Surrogate-model predictions

Compound & System & Theory & Remark & Transition level for +3/+2 relative to the VBM [eV] \\
\hline
monoclinic HfO2 & substitutional Mo on the Hf site in the first coordination shell of the O monovacancy & ML-predicted HSE06 & shallow levels aren't counted & 2.72 \\